GdSTe3 (0001) (No. 148); ML-r2SCAN+rVV10; ionization potential: 5.6 eV
BaCuTe2 (No. 9); ML-r2SCAN meta-GGA; estimated band-gap energy: 0.0 eV